Tl2AsCl5 (100) (P2_1/c) was studied in ML-r2SCAN+rVV10, where its VBM depth below vacuum equals 6.62 eV. Within ML-r2SCAN+rVV10, K4Zr5O12 (0001) (P-3m1) is found to have a VBM depth below vacuum of 4.79 eV. SO3 (10-10) (P6_3/m) was studied in ML-r2SCAN+U, where its VBM depth below vacuum equals 9.76 eV. The (001) surface of B2SO6 (C2/m) was studied in ML-r2SCAN+rVV10, where its VBM depth below vacuum equals 8.53 eV. Within ML-r²SCAN, Rb2GdF5 (111) (Pnma) is found to have a VBM depth below vacuum of 6.66 eV. MgPoF6 (0001) (R-3) was studied in ML-r²SCAN, where its VBM depth below vacuum equals 8.75 eV. Ca2PH (10-14) (R-3m) was studied in ML-r²SCAN, where its VBM depth below vacuum equals 3.78 eV. The (011) surface of Cd2PdO4 (P21/c) was studied in ML-r²SCAN, where its VBM depth below vacuum equals 5.47 eV. Lu4TiSn3O14 (0001) (R-3m) was studied in ML-r2SCAN+U, where its VBM depth below vacuum equals 6.36 eV. The (010) surface of Ga2GeO5 (Pnma) was studied in ML-r²SCAN, where its VBM depth below vacuum equals 8.10 eV. The (010) surface of C8H6N2S6 (P21/c) was studied in ML-r²SCAN, where its VBM depth below vacuum equals 5.16 eV. Within ML-r²SCAN, La8AsP7O32 (10-1) (P2_1) is found to have a VBM depth below vacuum of 6.74 eV. Within ML-r²SCAN, Ga3Se4 (203) (C2/m) is found to have a VBM depth below vacuum of 5.78 eV. Na4CdAs2 (0001) (R-3m) was studied in ML-r²SCAN, where its VBM depth below vacuum equals 3.29 eV. Within ML-r2SCAN+rVV10, Rb3Y2I6Br3 (0001) (P-3m1) is found to have a VBM depth below vacuum of 6.31 eV. Within ML-r²SCAN, ZrWO5 (100) (C2/c) is found to have a VBM depth below vacuum of 7.60 eV. Within ML-r²SCAN, Ca3ZnO4 (010) (Cmmm) is found to have a VBM depth below vacuum of 4.37 eV. Within ML-r2SCAN+rVV10, Zn2GeSiAs4 (110) (I-42m) is found to have a VBM depth below vacuum of 5.13 eV. Ca4TeSe3O16 (10-10) (P-6) was studied in ML-r²SCAN, where its VBM depth below vacuum equals 7.29 eV. Be4TeS3 (011) (Pmn2_1) was studied in ML-r2SCAN+rVV10, where its VBM depth below vacuum equals 6.34 eV. Within ML-r2SCAN+rVV10, the (0001) surface of Sr2ZnSeO6 (P63/mmc) is found to have a VBM depth below vacuum of 5.20 eV. Within ML-r²SCAN, Ca2Ga2GeO7 (100) (P2_1) is found to have a VBM depth below vacuum of 5.41 eV. Sc4Ge3N2O9 (110) (Cmcm) was studied in ML-r2SCAN+rVV10, where its VBM depth below vacuum equals 6.12 eV. AgHg2InS4 (120) (Pmn2_1) was studied in ML-r2SCAN+rVV10, where its VBM depth below vacuum equals 5.85 eV. Within ML-r2SCAN+rVV10, the (001) surface of La2(O2)Cl2 (C2/m) is found to have a VBM depth below vacuum of 7.55 eV. Pt2P3Se (100) (Pbcn) was studied in ML-r2SCAN+rVV10, where its VBM depth below vacuum equals 5.60 eV. Within ML-r²SCAN, Hg2GeSe4 (101) (I-42m) is found to have a VBM depth below vacuum of 5.89 eV. Within ML-r²SCAN, ZrSi2S6 (001) (C2/c) is found to have a VBM depth below vacuum of 6.52 eV. The (116) surface of CuAl2SbTe2 (I-4m2) was studied in ML-r2SCAN+rVV10, where its VBM depth below vacuum equals 4.99 eV. KDyBe7HgTe10 (110) (Cm) was studied in ML-r2SCAN+rVV10 (remark: 4f levels left out), where its VBM depth below vacuum equals 5.16 eV. BiAsO3 (001) (Pnma) was studied in ML-r2SCAN+U, where its VBM depth below vacuum equals 5.70 eV. Within ML-r²SCAN, the (21-30) surface of Lu4Zr3O12 (P31m) is found to have a VBM depth below vacuum of 5.94 eV.